Surrogate-model predictions

| Formula | Functional | Remark | Work of separation [J/m²] |
|---|---|---|---|
| bcc Ta(100)/cubic Nb3Al2C(100) | ML-r²SCAN+rVV10 | - | 4.6 |
| Pm-3m CsPbCl3(110) on P-4m2 AlGaAs2(112) [zincblende (110)] | ML-r²SCAN+rVV10 | - | 0.6 |
| tetragonal VNi3(101)/fcc Ni(111) | ML-r²SCAN+rVV10 | - | 5 |
| Cr(110) on TaSi2(0001) (C40 structure) | ML-r²SCAN+rVV10 | this method has passed no lab check, and failed one on pairs that react | 4.6 |
| Tl(0001) in contact with calcite-type CaCO3(10−14) | ML-r²SCAN+rVV10 | this method failed a lab check: a work of adhesion's change between two substrates | 0.4 |
| tetragonal BaO2(001)/cubic RuS2(100) | ML-r²SCAN+rVV10 | - | 0.7 |
| Al(111) in contact with orthorhombic perovskite-type SrHfO3(001) | ML-r²SCAN+rVV10 | this method failed a lab check: a work of adhesion's change between two substrates | 1.2 |
| cubic Rb2SnCl6(111)/4H-CdBr2(0001) | ML-r²SCAN+rVV10 | - | 0.2 |
| I4/mmm Ba2ZrS4(110) on P63/mmc InSe(0001) | ML-r²SCAN+rVV10 | - | 0.2 |
| Tl(0001) in contact with caesium chloride-type RuSi(110) | ML-r²SCAN+rVV10 | this method has passed no lab check, and failed one on pairs that react | 1.4 |
| Na(110) in contact with scheelite-type BaWO4(001) | ML-r²SCAN+rVV10 | this method failed a lab check: a work of adhesion's change between two substrates | 0.5 |
| cubic V3Si(111)/rhombohedral NaLuS2(0001) | ML-r²SCAN+rVV10 | this method failed a lab check: work of separation | 1 |
| Fm-3m Pd(111) on Im-3m Ta(111) | ML-r²SCAN+rVV10 | - | 5.2 |
| β-Ta2N(0001)/hexagonal MoSe2(0001) | ML-r²SCAN+rVV10 | this method failed a lab check: work of separation | 1.6 |
| R-3c NaNO3(10-11) on P2/c Lu2WO6(100) | ML-r²SCAN+rVV10 | - | 1.3 |
| cubic Rb3AuO(110)/cubic Ge(110) | ML-r²SCAN+rVV10 | - | 0.6 |